Estimated by a model fitted to DFT

Calculations on P-1 CaGe2O5(010) on P63/mmc WS2(0001) with surrogate r2SCAN+rVV10 yield a work of separation of 0.3 J/m².
Calculations on Li(111) [Im$\bar{3}$m] grown on NaBr(110) [Fm$\bar{3}$m] with surrogate r2SCAN+rVV10 (remark: this method failed a lab check: work of separation) yield a work of separation of 0.5 J/m².
Calculations on Fm-3m HfN(100) on Pm-3m Ca3PN(100) with surrogate r2SCAN+rVV10 (remark: this method failed a lab check: work of separation) yield a work of separation of 1.8 J/m².
With surrogate r2SCAN+rVV10, we obtain for KTaO$_3$(100) [Pm$\bar{3}$m] grown on TlBr(100) [Pm$\bar{3}$m] a work of separation of 0.6 J/m².